ML estimates

Formula & Space group & System & Functional & c-axis phonon thermal conductivity k$_{ph}$ [W/m·K] \\
\hline
triclinic Ge$_{4}$Rh$_{2}$Se$_{3}$S$_{2}$O$_{6}$ & P$\bar{1}$, triclinic & absolute temperature 300 K & ML-r²SCAN+rVV10 & 1.69 \\